Surrogate-model predictions

compound, theory, work of separation per unit area [J m⁻²]
Pt2Si(101)/Nb3Al2C(110), surrogate r2SCAN+rVV10, 3.61
ScNiSb(100)/NbRuSb(100), surrogate r2SCAN+rVV10, 3.72